Properties predicted by machine learning for possibly hypothetical materials:

Fm-3m LiI(110) on R-3m As(0001) / ML-r2SCAN+rVV10 (remark: this method failed a lab check) / interfacial work of separation: 0.27 J m-2
CaAg2TiF8 (space group P2/m) / ML-DD-r2SCANH with spin-orbit coupling / predicted E_g: 5.51 eV
RbPbPS4 (space group P212121), (110) surface / ML-r2SCAN+rVV10 / surface energy per unit area: 0.29 J m-2
InPd6Si (space group Fm-3m) / ML-r²SCAN / compression modulus: 173 GPa
Tb3Hf2In2Ga8Ir3 (space group R3m), In–Ir antisite pair, charge: 0 / ML-r²SCAN / defect formation energy E_form of a closely spaced antisite pair: 1.71 eV
UTa3 (space group Fm-3m), U diffusing interstitially, path: the easiest / ML-r2SCAN on a learned potential's paths / migration barrier: 0.31 eV
TlFeO(CO3) (space group P21/c) / ML-r2SCAN+U / shear modulus: 21.7 GPa
CdTe(110) on Y2SiO5(20-1) / ML-r2SCAN+rVV10 (remark: this method failed a lab check) / interfacial work of separation: 0.52 J m-2
Sc2SnTe4 (space group R-3m) / ML-r²SCAN / optical permittivity ε_opt: 13.4
monolayer HfS2 on Ni(111) / ML-r2SCAN+rVV10 / work per unit area to rigidly separate the interface: 1.34 J m-2
RaSr7Ac8Ga8Hf8O48 (space group F-43m) / ML-PBE0 / optical permittivity ε_opt: 3.97
K3Sc3SnSe8 (space group R-3m), Zr_Sc / ML-HSE (remark: further charges may be stable) / acceptor ionization energy (0/-1): 1.35 eV